{"compound": "ZnAlAsTe", "space_group": "R3m", "system": "temperature: 300", "method": "ML-r2SCAN+rVV10", "isotropic average of the lattice thermal conductivity tensor at 300 K without isotopic disorder (phonon Boltzmann equation, r2SCAN meta-GGA) [W/(m·K)]": 24.3}
{"compound": "AgZn7Ge8As15Se", "space_group": "P1", "method": "ML-r²SCAN", "compression modulus [GPa]": 68}